Q: What does ML-r2SCAN meta-GGA give for CaVRh2 (P4/mmm)?
A: The minimum principal-axis bare plasma energy ħω_p,min is 3.11 eV.

Q: What does ML-r2SCAN meta-GGA give for CoPt₂BaGe (I4mm, No. 107)?
A: The second-order elastic constant C44 is 35.0 GPa.